Estimates, from a fitted model

# ML-estimated optical dielectric constant; ML-estimated formation enthalpy [eV/atom]
In2NiF8 is 2.23 -2.54
AgLi2AsO4 (Pnma, orthorhombic) is 3.04 -1.69
Ge3Ga4S12 is 5.3 -0.72
SC is 3.34 0.37
Fe0.75Mg0.75Al1.2Ga0.3O4 is 3.55 -2.80
In2Tl3BaPS8 is 5.9 -0.83
Pb1.83Mg0.61Nb1.39O6.39 is 5.6 -2.30
NaCl0.98Br0.02 is 2.34 -2.13
Rb0.15Cs0.85F is 2.19 -2.87
P0.6As1.4O3 is 3.25 -1.68
Ti0.04Zr0.96S2 is 8.1 -1.75
Fe2Se3 is 11.4 -0.35
MnNb2Pb3O9 is 6.0 -2.16
Mg0.98Fe0.02O is 2.97 -3.08
Al0.12In0.88N is 6.3 -0.25
I2O7 is 3.90 -0.14